Estimates, from a fitted model

Columns: ML-estimated enthalpy of formation [eV/atom]; ML-estimated H_V [gigapascals]; ML-estimated shear modulus [gigapascals]; ML-estimated Debye temperature Θ_D [K]; ML-estimated volume per atom [Å³]
Au2S3 (gold(III) sulfide) = 0.00 1.43 14.3 160 22
Al4Ce3Ge3C3 = -0.57 6.4 59 350 17.6
FeCoY = -0.18 4.61 37.5 300 16.4
Rh3Se = -0.15 3.45 61 310 14.9
In1.9Cd0.1O3 = -1.88 8.4 61 410 12.9
Sm0.5Rb0.5MgO2.968 (Pnma) = -2.48 6.7 48.7 430 13.4
monoclinic FeO0.1064S1.2236 (C2/m) = -0.60 2.52 24.9 310 16.5
LiPrO2 = -3.10 5.7 54 410 12.9
orthorhombic Nb8S11 (Imm2) = -1.24 5.9 55 350 18.6
Ce0.8Sm0.2O1.925 = -3.80 8.7 79 440 13.5
I3N = 0.35 0.69 5.3 100 37
Mn2.82Ni0.18N1.95 (I4/mmm) = -0.41 8.4 85 510 10.5
Ni8Na6O11 = -1.41 4.52 52 470 10.8
GaH3 = 0.17 1.77 7.9 260 13.2
Er5I3 = -1.01 1.48 18.5 160 31
TaC0.9462Ag0.0498 = -0.66 17.1 179 520 11.3
hexagonal K5Te23Mo21 (P63/m) = -0.47 1.95 18.3 180 27
BeSeO4 (beryllium selenate) = -1.54 4.21 28.8 400 12.4
FeCd6Er2Si5 = -0.25 4.73 45.1 300 19.3
ErCu7.2Ga4.8 = -0.25 5.9 52 330 14.2
NbAl1.2Cu0.8 = -0.40 9.6 88 440 15.1
V6Al6Y = -0.31 7.0 81 540 15.7
PrSiSF5 = -3.50 4.18 30.0 340 14.5
Si3Ni6In2 = -0.43 7.1 64 350 13.1